Machine-learning estimates for known or invented materials

crystalline Ti₃Mo/HfO₂ interface by ML-r²SCAN (remark: a learned potential made the glass) → unrelaxed work of separation 4.04 J/m²
Sc₃Ti/SiO₂ interface by ML-r²SCAN (remark: a learned potential made the glass) → unrelaxed work of separation 3.95 J/m²
LuAl/ZrO₂ interface by ML-r²SCAN (remark: a learned potential made the glass) → unrelaxed work of separation 3.81 J/m²
largely disordered Zr3Os on amorphous SiO2 by ML-r²SCAN (remark: a learned potential made the glass) → unrelaxed work of separation 3.27 J/m²
GaLa on amorphous SiO2 by ML-r²SCAN (remark: a learned potential made the glass) → unrelaxed work of separation 2.10 J/m²
Bi₃Cu/SiO₂ interface by ML-r²SCAN (remark: a learned potential made the glass) → unrelaxed work of separation 0.04 J/m²
largely disordered Tc₃Pb/ZrO₂ interface, interfacial oxygen 2 nm⁻² by ML-r²SCAN (remark: a learned potential made the glass) → unrelaxed work of separation 1.91 J/m²
largely disordered Zn₃W/HfO₂ interface, interfacial oxygen 4.5 nm⁻² by ML-r²SCAN (remark: a learned potential made the glass) → unrelaxed work of separation 2.73 J/m²